crystal; method; result
tetragonal Ca₂ZnN₂ (001)/tetragonal K₂MgH₄ (001) heterostructure; ML-r2SCAN+rVV10 with HSE06 band edges; valence band step from K₂MgH₄ to Ca₂ZnN₂ 2.03 eV
tetragonal KAlF₄ (001)/Ca₂OS (001) [P4/nmm] heterostructure; ML-r2SCAN+rVV10 with HSE06 band edges; valence band step from Ca₂OS to KAlF₄ -3.21 eV